Machine-learning estimates, not calculations

Q: What does estimated HSE06 give for the Sr<sub>Zn</sub>–Cl<sub>S</sub> complex in cubic ZnS?
A: The binding energy (positive if they attract) (Fermi level at the conduction band's bottom) is 0.24 eV.

Task: estimate the ML-estimated HSE06 result for Ge on Zr's site next to Si on Zr's site in monoclinic ZrO2 (P21/c).
Answer: binding energy (positive if they attract) (Fermi level at mid-gap) 0.61 eV

Q: What does surrogate HSE06 give for the K<sub>i</sub>–Ga<sub>Ge</sub> complex in Ge?
A: The binding energy (positive if they attract) (Ga_Ge(-1) + K_i(+1) → Ga_Ge–K_i(0)) is 0.42 eV.

Task: estimate the ML-estimated HSE06 result for Si on Ti's site next to a vacancy of Ti in anatase TiO2 (I41/amd).
Answer: binding energy (positive if they attract) (Fermi level at the conduction band's bottom) 0.46 eV

Task: estimate the estimated HSE06 result for Ag on Hf's site next to Se on O's site in monoclinic HfO2 (P21/c).
Answer: binding energy (positive if they attract) (Ag_Hf(-1) + Se_O(+6) → Ag_Hf–Se_O(+5)) 4.07 eV

Task: estimate the ML-estimated HSE06 result for the H<sub>i</sub>–Nb<sub>Si</sub> complex in β-Si<sub>3</sub>N<sub>4</sub>.
Answer: binding energy (positive if they attract) (Nb_Si(-1) + H_i(-1) → Nb_Si–H_i(-2)) 0.52 eV

Task: estimate the ML-predicted HSE06 result for interstitial Co next to interstitial N in diamond cubic Si (Fd-3m).
Answer: binding energy (positive if they attract) (Co_i(+1) + N_i(-1) → Co_i–N_i(0)) 1.56 eV

Q: What does ML-estimated HSE06 give for the N<sub>i</sub>–Mg<sub>Zn</sub> complex in ZnSe?
A: The binding energy (positive if they attract) (Mg_Zn(0) + N_i(+1) → Mg_Zn–N_i(+1)) is 0.33 eV.

Task: estimate the surrogate HSE06 result for the Zn<sub>i</sub>–Mn<sub>i</sub> complex in ZnO.
Answer: binding energy (positive if they attract) (Fermi level at the valence band's top) -2.08 eV

Task: estimate the surrogate HSE06 result for the Vac<sub>O</sub>–Y<sub>Zn</sub> complex in ZnGaInO<sub>4</sub> (P2/m) (chemically ordered alloy).
Answer: binding energy (positive if they attract) (Fermi level at the valence band's top) -0.7 eV

Task: estimate the estimated HSE06 result for C on O's site next to a vacancy of Sn in rutile SnO2 (P42/mnm).
Answer: binding energy (positive if they attract) (Fermi level at mid-gap) 7.1 eV

Q: What does estimated HSE06 give for the Cl<sub>i</sub>–Nb<sub>Mg</sub> complex in MgO?
A: The binding energy (positive if they attract) (between neutral defects) is 2.15 eV.

Task: estimate the estimated HSE06 result for Br on N's site next to interstitial Cr in h-BN (P63/mmc).
Answer: binding energy (positive if they attract) (Br_N(0) + Cr_i(0) → Br_N–Cr_i(0)) 1.14 eV

Q: What does surrogate HSE06 give for S on O's site next to interstitial Na in alpha-SnO (P4/nmm)?
A: The binding energy (positive if they attract) (S_O(0) + Na_i(+1) → S_O–Na_i(+1)) is 0.1 eV.

Task: estimate the ML-estimated HSE06 result for the Co<sub>i</sub>–O<sub>Te</sub> complex in ZnTe.
Answer: binding energy (positive if they attract) (O_Te(0) + Co_i(0) → O_Te–Co_i(0)) 0.38 eV

Q: What does ML-HSE06 give for Mn on Si's site next to a vacancy of Si in 4H-SiC (P63mc)?
A: The binding energy (positive if they attract) (Mn_Si(-1) + v_Si(-2) → Mn_Si–v_Si(-3)) is -0.19 eV.

Task: estimate the ML-estimated HSE06 result for the Be<sub>In</sub>–Be<sub>In</sub> complex in cubic In<sub>2</sub>O<sub>3</sub>.
Answer: binding energy (positive if they attract) (Be_In(-1) + Be_In(0) → Be_In–Be_In(-1)) 0.4 eV

Task: estimate the ML-estimated HSE06 result for a vacant Cu site adjacent to B substituting for Cu in Cu₂O (Pn-3m).
Answer: binding energy (positive if they attract) (between neutral defects) 1.91 eV

Q: What does ML-HSE06 give for the B<sub>Al</sub>–As<sub>Al</sub> complex in α-Al<sub>2</sub>O<sub>3</sub>?
A: The binding energy (positive if they attract) (As_Al(-2) + B_Al(0) → As_Al–B_Al(-2)) is 0.91 eV.

Q: What does ML-predicted HSE06 give for the F<sub>O</sub>–C<sub>Zr</sub> complex in ZrHfO<sub>4</sub> (Pc) (chemically ordered alloy)?
A: The binding energy (positive if they attract) (C_Zr(0) + F_O(+1) → C_Zr–F_O(+1)) is 0.79 eV.

Task: estimate the ML-predicted HSE06 result for Se on N's site next to Y on Ga's site in wurtzite GaN (P63mc).
Answer: binding energy (positive if they attract) (Fermi level at mid-gap) -0.18 eV

Q: What does ML-estimated HSE06 give for the N<sub>O</sub>–Mo<sub>Si</sub> complex in sinoite (Si<sub>2</sub>N<sub>2</sub>O)?
A: The binding energy (positive if they attract) (Mo_Si(+1) + N_O(-1) → Mo_Si–N_O(0)) is 1.85 eV.

Q: What does ML-predicted HSE06 give for the Re<sub>Hf</sub>–B<sub>Si</sub> complex in HfSiO<sub>4</sub> (I4<sub>1</sub>/amd)?
A: The binding energy (positive if they attract) (B_Si(-1) + Re_Hf(+1) → B_Si–Re_Hf(0)) is 0.5 eV.

Q: What does ML-predicted HSE06 give for Fe on Ge's site next to interstitial H in rutile GeO2 (P42/mnm)?
A: The binding energy (positive if they attract) (Fermi level at the valence band's top) is -0.38 eV.